Crystal, Space group, Theory, Formation energy [eV/atom]
VCrCo2, "P4/mmm, #123", ML-r2SCAN meta-GGA, -0.02